Machine-learning estimates for materials that may not exist (not calculations).

With ML-HSE06+SOC, we obtain for the GaSb₀.₃₇₅As₀.₆₂₅–Ga₀.₁₂₅In₀.₈₇₅As heterointerface, coherently strained to (001)-oriented InAs (remark: this method failed a lab check) a CBM of In₀.₈₇₅Ga₀.₁₂₅As relative to GaAs₀.₆₂₅Sb₀.₃₇₅ of -0.4 eV.
With ML-r2SCAN, we obtain for the (102) ordered GeSe₁.₅S₀.₅ surface in P2 an ionisation energy of 5.9 eV.
Calculations on substitutional cobalt on the indium site in indium monosulfide in Pnnm with an ML model of the study of a defect (r²SCAN, against HSE06's band edges) (remark: further charges may be stable) yield an E_form (mid-gap Fermi level, growth conditions favoring the defect) of 1.6 eV.
Calculations on amorphous Ge₁₇As₆₇Se₁₆ (at.%) with ML-r²SCAN with HSE06's shift (remark: a learned potential made the glass; this method failed a lab check) yield a predicted Tauc gap of 0.8 eV.
With ML-r2SCAN, we obtain for the Mo₃Sr/amorphous Al₂O₃ interface, with 4.5 O/nm² at the interface (remark: a learned potential made the glass) a work of separation with slabs frozen at the interface geometry of 2.2 J/m².
With ML-r²SCAN+rVV10 with HSE06 band edges, we obtain for antisite silicon on the selenium sublattice in Sr₄SiSnSe₈ in P2₁/m (in the growth that favours it most) (remark: further charges may be stable) a defect formation energy with EF halfway between the VBM and CBM of 3.3 eV.
With ML-r2SCAN, we obtain for SrPtO₃ (strontium platinum oxide) in Cmcm a r2SCAN high-frequency relative permittivity of 6.6.
Calculations on Fm-3m Rh(111) on F-43m AlSb(111)B with ML-r²SCAN+rVV10 (remark: this method failed a lab check) yield a work of separation per unit area of 3.1 J/m².
Calculations on amorphous Y₀.₄₈Si₀.₄₃Sc₀.₀₉O₁.₅₉N₀.₀₈ with ML-r2SCAN (remark: a learned potential made the glass) yield a formation energy of -3.3 eV/atom.
With ML-r²SCAN+rVV10 with HSE06 band edges, we obtain for Pnma SrZnO2(101) on F-43m YNiSb(110) a VBM of SrZnO₂ relative to YNiSb of -3.2 eV.
Calculations on a neutral Bi vacancy in Bi3OSe3 in P63/m (Bi-rich) with ML-r²SCAN+rVV10 yield a ΔEf of -0.5 eV.
With ML-r2SCAN, we obtain for the Sc-Rh-Au compound ScRhAu₄ in P4/mmm a bulk modulus B of 155 GPa.
With ML-r²SCAN with HSE06 band edges, we obtain for Ca2In on c-BN(110) (remark: this method failed a lab check) a barrier height ΦBn of 2.2 eV.
Calculations on the Ba-Ag-Cu-Mn compound BaAgCuMn in R3m with ML-r2SCAN yield a bulk modulus B of 43 GPa.
With ML-r²SCAN with hybrid band edges, we obtain for an amorphous Ge₀.₃Hf₀.₇O₂ gate dielectric on 4H-SiC (remark: a learned potential made the glass; this method failed a lab check) an electron barrier height of 0.8 eV.
Calculations on the (01-18) Rb₂GeSe₂ surface in R-3m with ML-r²SCAN+rVV10 yield a γ_surf of 0.2 J/m².
With ML-r²SCAN+rVV10, we obtain for AgGdOS(001) (P4/nmm) covered by Sn(110) (I4₁/amd) (remark: this method failed a lab check) a work of separation per unit area of 1.4 J/m².
With an ML model of a dielectric-dependent hybrid+SOC, we obtain for the PbSnO₃–SrZrO₃ heterointerface, coherently strained to (001)-oriented SrTiO₃ (remark: this method failed a lab check) a VBM of PbSnO₃ relative to SrZrO₃ of 1.0 eV.
Calculations on Hf₃O₄H₄ in C2/m with ML-r2SCAN yield an E_f of -2.2 eV/atom.
With ML-HSE06, we obtain for amorphous Si86La14 oxide (remark: a learned potential made the glass) a predicted electronic band gap taking tail states into account of 5.9 eV.
With ML-HSE06, we obtain for the (10-11) surface of SrNp2O6 in P-31m (from the bulk band edges) an ionisation energy of 6.5 eV.
Calculations on Y₁₀Bi₉Te₃P₆Se₂ in R3m with ML-PBEsol yield an intrinsic resistivity at 300 K of 34 μΩ·cm.
Calculations on a dilute Te solute in Al in Fm-3m with ML-r2SCAN yield a solution energy relative to the elemental solute of 1.8 eV.
With ML-r2SCAN, we obtain for the Mg-Pd-Al compound Mg₃Pd₄Al in I-4 a bare plasma frequency ωpl of 6.2 eV.
With ML-HSE06, we obtain for Pr₆OsO₁₂ (praseodymium osmium oxide) in R-3 an ε∞ of 4.5.
Calculations on the crystalline W₃Nb/amorphous SiO₂ interface with ML-r2SCAN (remark: a learned potential made the glass; this method failed a lab check) yield an effective work function of 4.2 eV.
With an ML model of a dielectric-dependent hybrid+SOC, we obtain for the KNbO₃–BaZrO₃ heterointerface, coherently strained to (001)-oriented BaTiO₃ (remark: this method failed a lab check) a CBM of BaZrO₃ relative to KNbO₃ of 2.0 eV.
With ML-r²SCAN with HSE06's shift, we obtain for amorphous Si₀.₇Mg₀.₃O₁.₂₄N₀.₃₁ (remark: a learned potential made the glass; this method failed a lab check) a predicted Tauc gap of 5.6 eV.
With ML-r²SCAN+rVV10, we obtain for WS₂(0001) (P6₃/mmc) covered by Te₂O₅(001) (P2₁) (remark: this method failed a lab check) a work of separation per unit area of 0.3 J/m².
Calculations on the (001) face of V-Sc compound VSc in Pnma with ML-r2SCAN yield a γ_surf of 1.5 J/m².
Calculations on Fr₂NaErF₆ (francium sodium erbium fluoride) in Fm-3m with ML-r²SCAN, quasi-harmonic to first order yield a direction-averaged linear expansion coefficient αL(300 K) computed with the r2SCAN functional of 28 ×10⁻⁶ K⁻¹.
With ML-r²SCAN+U, we obtain for Fr₅Cu₂Ni₅Pd₃F₂₅ in P-1 a bulk modulus B of 48 GPa.